Machine-learning estimates, not calculations

| compound | theory | remark | interface separation energy [J/m²] |
|---|---|---|---|
| Fm-3m Ag(111) on Cmcm ZrSi(010) | ML-estimated r2SCAN+rVV10 | - | 2.09 |
| MgF2 (100) grown on cubic ZnS (110) | ML-estimated r2SCAN+rVV10 | - | 0.31 |
| MoP (10-10) grown on CaSe (100) | ML-estimated r2SCAN+rVV10 | this method failed a lab check: work of separation | 0.67 |
| zinc-blende BN (110) grown on Sc4C3 (110) | ML-estimated r2SCAN+rVV10 | - | 2.15 |
| Cu (111) grown on Sb2S3 (100) | ML-estimated r2SCAN+rVV10 | this method failed a lab check: work of separation | 1.03 |
| BaHCl (001) grown on CaSc2O4 (001) | ML-estimated r2SCAN+rVV10 | - | 0.59 |
| rhombohedral LaAlO3 (11-20) grown on CuInS2 (110) | ML-estimated r2SCAN+rVV10 | - | 1.26 |
| MnAl (001) grown on TiAlN2 (110) [rock salt (100)] | ML-estimated r2SCAN+rVV10 | - | 2.27 |
| Pt2Si (100) grown on InGaO3 (11-20) | ML-estimated r2SCAN+rVV10 | this method failed a lab check: work of separation | 1.82 |
| P6/mmm YSi2(11-20) on Pnma SnS(100) | ML-estimated r2SCAN+rVV10 | this method failed a lab check: work of separation | 0.58 |
| W5Si3 (100) grown on LiPb (10-11) | ML-estimated r2SCAN+rVV10 | - | 2.02 |
| YGe3 (010) grown on V3Si (110) | ML-estimated r2SCAN+rVV10 | - | 4.69 |